Compound	Symmetry	Functional	Electron density of states mass [m_e]
HF<sub>6</sub>	C2/c, #15	ML-r²SCAN+U+rVV10	11.6
Mn(SO<sub>4</sub>)F	C2/c, #15	ML-r²SCAN+U	3.9
AlLu<sub>2</sub>F<sub>12</sub>	P-1, #2	ML-r²SCAN+rVV10	13.4
NiSc4VS8	R3m	ML-r2SCAN meta-GGA	2.37
Cs<sub>2</sub>AgScCl<sub>6</sub>	Fm-3m, #225	ML-r²SCAN+rVV10	10.4
IrSb<sub>3</sub>P<sub>2</sub>	P1, #1	ML-r2SCAN meta-GGA	0.51
Ba2MgSe3	Pnma	ML-r²SCAN+rVV10	0.55
RbVS<sub>3</sub>	Cmc2<sub>1</sub>, #36	ML-r²SCAN+rVV10	3.8
Y<sub>2</sub>CoTiO<sub>6</sub>	P2<sub>1</sub>/c, #14	ML-r²SCAN+U	5.7
(H3O)2KInF6	Pa-3	ML-r2SCAN meta-GGA	0.56
Ba<sub>3</sub>Sr<sub>3</sub>Mo<sub>2</sub>N<sub>8</sub>	P2<sub>1</sub>2<sub>1</sub>2<sub>1</sub>, #19	ML-r2SCAN meta-GGA	2.51
NaKCdBr4	P21/m	ML-r²SCAN+rVV10	0.41
Cs<sub>2</sub>Li<sub>4</sub>TeSe<sub>2</sub>S<sub>6</sub>	C2/m, #12	ML-r²SCAN+rVV10	1.33
Nb<sub>2</sub>Ni<sub>2</sub>InSb	I-42d, #122	ML-r2SCAN meta-GGA	1.13
Mg<sub>2</sub>NiCl<sub>6</sub>	C2/m, #12	ML-r²SCAN+U	12.5
MgTmCuSe<sub>3</sub>	Pnma, #62	ML-r2SCAN meta-GGA	0.92